Output of a DFT surrogate:

Calculations on LiCoS2 (P21/m) (T = 300 K) with ML-r2SCAN meta-GGA yield a c-axis lattice thermal conductivity of 4.4 W/mK. Calculations on Ga2SbSe4 (P4/nnc) (T = 300 K) with ML-r²SCAN+rVV10 yield a c-axis lattice thermal conductivity of 3.9 W/mK. With ML-r²SCAN+U, we obtain for MgCoGe2O6 (P21/c) (at 300 K) a c-axis lattice thermal conductivity of 8.9 W/mK. Calculations on CuBe2SiTe4 (I-42m) (at 300 K) with ML-r²SCAN+rVV10 yield a c-axis lattice thermal conductivity of 10.9 W/mK.